Provenance: each value below was estimated by a machine-learned model emulating the named method, and none was calculated or measured. Some random noise has been added.

Property: interfacial dopant segregation energy; system: the Ga_Si substitutional defect where HfGe (FeB type) meets Si(111) (remark: an idealized interface); surrogate r2SCAN value: -1.3 eV.
For the V3Si (A15)/Ge(110) heterointerface hosting In on the Ge sublattice (remark: an idealized interface), the surrogate r2SCAN segregation energy (minimum dopant energy over interface sites minus its energy within the semiconductor) is -0.7 eV.
For a single C atom replacing Ge at the interface that Ge(111) forms with TiAl3 (remark: an idealized interface), surrogate r2SCAN gives the segregation energy (negative when the best interface site is more stable than a site inside the semiconductor) as -1.7 eV.
The segregation energy (minimum dopant energy over interface sites minus its energy within the semiconductor) for S on a host lattice site at the interface that Ge(110) forms with Rh (remark: an idealized interface), according to surrogate r2SCAN, is -2.5 eV.
We report the surrogate r2SCAN segregation energy (minimum dopant energy over interface sites minus its energy within the semiconductor) for an extra Mo atom between lattice sites where Pt (fcc) meets Si(110) (remark: an idealized interface) as about -1.6 eV.
We consider the S interstitial located at the Ge(111)/Ti2Ga3 (relaxed from COD 1522704) boundary (remark: an idealized interface), for which the surrogate r2SCAN interfacial segregation energy is -2.24 eV.
Surrogate r2SCAN interface segregation energy (referenced to the dopant inside the semiconductor, negative if the best interface site attracts it) for P at a site normally held by Si at the Ta2Si/Si(001) interface (remark: an idealized interface): about -0.8 eV.
As for N on a host lattice site where ZrAg meets Si(001) (remark: an idealized interface), the segregation energy per dopant atom with surrogate r2SCAN comes out at -3.7 eV.
Property: segregation energy (final minus initial energy as the dopant leaves the semiconductor interior for the best interface site); system: an interstitial Na atom at the interface between amorphous La0.6Al0.4O1.5 and Ge(001) (remark: an idealized interface; a learned potential made the glass); surrogate r2SCAN value: -2.63 eV.
At the surrogate r2SCAN level, the energy of segregation (dopant at the optimal interface site minus dopant in the semiconductor) for Se on the Ge sublattice in the interfacial region of Zn/Ge(001) (remark: an idealized interface) is -2.7 eV.
Property: interfacial segregation energy (energy at the preferred interface site, taking the semiconductor interior as zero); system: W at an interstitial site at the interface of amorphous Hf0.6Mg0.4O1.6 on Si(001) (remark: an idealized interface; a learned potential made the glass); surrogate r2SCAN value: 0.1 eV.
